Values estimated by a neural network for known or invented materials (not calculations)

ML-r²SCAN+rVV10 run on Ni (001)/Al-terminated Ti₃AlC₂ (0001) interface (remark: this method failed a lab check) finished: interfacial work of separation = 4.54 J/m²